According to ML-r²SCAN with HSE06 band edges, La on Sr's site in Sr5Bi6O14 (space group P21/c) (in the growth that favours it most) (remark: further charges may be stable) has a formation energy with the Fermi level at midgap of -0.34 eV.
At the ML model of the study of a defect (r²SCAN, against HSE06's band edges) level, Sn at an interstitial site in Ca2Si7O16 (space group P-4b2, no. 117) (remark: further charges may be stable) shows a defect formation energy (DFE) with E_F at the center of the band gap, under defect-favoring growth conditions of 2.82 eV.
At the ML-r²SCAN+rVV10 with HSE06 band edges level, a Co-on-Zn substitution in ZnIn2Se2S2 (space group P1, no. 1) (in the growth that favours it most) (remark: further charges may be stable) shows a formation energy with the Fermi level at midgap of 0.16 eV.
At the ML-r²SCAN with HSE06 band edges level, O vacancy in C26H36N4O8Zn (space group P-1) (in the growth that favours it most) (remark: further charges may be stable) shows a formation energy with the Fermi level at midgap of 1.23 eV.
At the ML-r²SCAN with HSE06 band edges level, interstitial Ba in barium aluminum sulfide BaAl4S7 (space group Pmn21, no. 31) (in the growth that favours it most) (remark: further charges may be stable) shows a formation energy with the Fermi level at midgap of 3.54 eV.
At the ML-r²SCAN with HSE06 band edges level, interstitial Te in Ba4Nb2TeO12 (space group R3m) (in the growth that favours it most) (remark: further charges may be stable) shows a formation energy with the Fermi level at midgap of 4.71 eV.
At the ML-r²SCAN with HSE06 band edges level, a F-on-O substitution in cadmium zinc oxide CdZn4O5 (space group I-4m2, no. 119) (in the growth that favours it most) (remark: further charges may be stable) shows a formation energy with the Fermi level at midgap of -0.59 eV.
At the ML-r²SCAN with HSE06 band edges level, a Mn-on-Sc substitution in strontium scandium zinc oxide Sr2Sc4ZnO9 (space group Pnn2, no. 34) (in the growth that favours it most) (remark: further charges may be stable) shows a formation energy with the Fermi level at midgap of 0.35 eV.
According to an ML model of the study of a defect (r²SCAN+rVV10, against HSE06's band edges), H at an interstitial site in indium arsenide InAs (space group F-43m, no. 216) (remark: further charges may be stable) has a defect formation energy (DFE) with E_F at the center of the band gap, under defect-favoring growth conditions of 1.42 eV.
At the ML-r²SCAN with HSE06 band edges level, a Ce-on-Hf substitution in lithium hafnium tungsten nitride Li2HfWN4 (space group Pmn21, no. 31) (in the growth that favours it most) (remark: further charges may be stable) shows a formation energy with the Fermi level at midgap of 0.82 eV.
At the ML model of the study of a defect (r²SCAN, against HSE06's band edges, with one trapped carrier's self-interaction removed) level, a Fe-on-Bi substitution in strontium silver bismuth oxide Sr3AgBiO6 (space group R-3c, no. 167) (remark: further charges may be stable) shows a defect formation energy (DFE) with E_F at the center of the band gap, under defect-favoring growth conditions of 0.71 eV.
At the ML-r²SCAN+rVV10 with HSE06 band edges level, interstitial S in GeS2 (space group P63mc) (in the growth that favours it most) (remark: further charges may be stable) shows a formation energy with the Fermi level at midgap of 1.29 eV.
At the ML-r²SCAN with HSE06 band edges level, a Se-on-O antisite in Sm2O2Se (space group P-3m1, no. 164) (in the growth that favours it most) (remark: further charges may be stable) shows a formation energy with the Fermi level at midgap of 2.24 eV.
According to ML-r²SCAN with HSE06 band edges, interstitial Ge in Ge(SO3)2 (space group P21/c, no. 14) (in the growth that favours it most) (remark: further charges may be stable) has a formation energy with the Fermi level at midgap of 3.57 eV.
At the ML-r²SCAN with HSE06 band edges level, a Cr-on-Er substitution in ErMoO4F (space group P21/c, no. 14) (in the growth that favours it most) (remark: further charges may be stable) shows a formation energy with the Fermi level at midgap of 1.85 eV.
At the ML-r²SCAN with HSE06 band edges level, F on S's site in In2S3 (space group I41/amd) (in the growth that favours it most) (remark: further charges may be stable) shows a formation energy with the Fermi level at midgap of -0.44 eV.
At the ML-r²SCAN+rVV10 with HSE06 band edges level, a Li-on-Zn substitution in Zn2TeSe (space group Cm, no. 8) (in the growth that favours it most) (remark: further charges may be stable) shows a formation energy with the Fermi level at midgap of -0.08 eV.
According to ML-r²SCAN with HSE06 band edges, interstitial Ge in GeS (space group R3m, no. 160) (in the growth that favours it most) (remark: further charges may be stable) has a formation energy with the Fermi level at midgap of 2.48 eV.
According to an ML model of the study of a defect (r²SCAN+rVV10, against HSE06's band edges), interstitial Pt in Ag3SbSe2S2 (space group C2) (remark: further charges may be stable) has a defect formation energy (DFE) with E_F at the center of the band gap, under defect-favoring growth conditions of 1.98 eV.
At the ML-r²SCAN with HSE06 band edges level, a Zr-on-Y substitution in yttrium tungsten oxide Y2WO6 (space group P212121, no. 19) (in the growth that favours it most) (remark: further charges may be stable) shows a formation energy with the Fermi level at midgap of -0.81 eV.
According to ML-r²SCAN+rVV10 with HSE06 band edges, a Ti-on-F substitution in Ge3F8 (space group P21/c, no. 14) (in the growth that favours it most) (remark: further charges may be stable) has a formation energy with the Fermi level at midgap of 3.37 eV.
According to an ML model of the study of a defect (r²SCAN, against HSE06's band edges), an As-on-Ge substitution in TiGeO4 (space group Cmmm, no. 65) (remark: further charges may be stable) has a defect formation energy (DFE) with E_F at the center of the band gap, under defect-favoring growth conditions of -0.67 eV.
According to ML-r²SCAN with HSE06 band edges, N on P's site in Ga4As3P (space group P-43m) (in the growth that favours it most) (remark: further charges may be stable) has a formation energy with the Fermi level at midgap of 1.74 eV.
At the ML-r²SCAN with HSE06 band edges level, a Nb-on-La antisite in lanthanum niobium oxide La7Nb3O18 (space group P1, no. 1) (in the growth that favours it most) (remark: further charges may be stable) shows a formation energy with the Fermi level at midgap of -1.08 eV.